Formula & Space group & Theory & Size of the spin polarisation at Fermi level [%] \\
\hline
tetragonal W$_{2}$AlMnTa$_{4}$ & I4/mcm & ML-r2SCAN & 0 \\
tetragonal Os$_{2}$MnO$_{6}$ & P4$_{2}$/mnm & ML-r2SCAN & 0 \\
Re2NiMoPt8 & Imm2 & ML-r2SCAN & 0 \\
ZrCo6Ga5 & Cmmm & ML-r2SCAN & 0 \\